Values estimated by a neural network (not first-principles results):

crystal, space group, system, theory, result
ordered TiAl₀.₅Ga₀.₅, Pmm2, -, ML-r2SCAN, reflection dip wavelength λ_dip 477 nm
gadolinium indium oxide Gd₃InO₃, C2/m, -, ML-r2SCAN, C11 149 GPa
Y₂Hf₂Mg₃Al₂Co₄, Cmmm, -, ML-r2SCAN, lowest Drude plasma frequency 1.7 eV
nickel cobalt tantalum oxide Ni₂CoTaO₆, Fm-3m, 300 K, ML-r2SCAN+U, κL at 100 nm grain size 8 W m-1 K-1